# Learned estimates of DFT results for possibly hypothetical materials (not simulated directly)

compound  space group  system  theory  remark  result
Sc2TeO6  P321  -  ML-evGW0  -  predicted band-gap energy 6.10 eV
MgTiO3  R-3  -  ML-r2SCAN, quasi-harmonic to first order  -  average linear CTE at room temperature (r2SCAN) 8.1 ppm/°C
BaSr2Si3O9  P-1  -  ML-r²SCAN  -  high-frequency dielectric constant ε∞ 2.80
film of CsGeI3(11-20) [R3m] on C(100) [Fd-3m]  -  -  ML-r2SCAN+rVV10  this method failed a lab check  work per unit area to separate the interface into two free surfaces 0.80 J m-2
Ni4Al7S2  P-3m1  -  ML-r²SCAN  -  formation energy per atom -0.65 eV atom⁻¹
MgZn2S3  Cc  Ag atom occupying a Mg lattice site (Ag_Mg)  an ML model of the study of a defect (r2SCAN, against HSE06's band edges, with one trapped carrier's self-interaction removed)  further charges may be stable  ΔEf of the defect at midgap under optimal growth conditions for its formation 0.21 eV
Hg3Sb2P4  P-1  -  ML-r2SCAN+rVV10  -  formation energy per atom 0.06 eV atom⁻¹
MgBe8HgS10  C2  -  ML-G0W0 with spin-orbit coupling  -  predicted band-gap energy 4.32 eV
CuRu3O8  R-3m  -  ML-r2SCAN+rVV10  without LO-TO splitting  maximum zone-center phonon frequency (no LO-TO splitting) 678 cm-1
Ba3Sr2CaO6(101) surface  C2/m  from the bulk band edges  ML-HSE06  -  ionisation energy 4.06 eV
Sr9InGa3Pd4Au10  C2/m  -  ML-r²SCAN  -  predicted band-gap energy 0.00 eV
film of NbN(100) [Fm-3m] on Ba2OTe(001) [P4/nmm], lattice match 2  -  -  ML-r2SCAN+rVV10  this method failed a lab check  work per unit area to separate the interface into two free surfaces 0.60 J m-2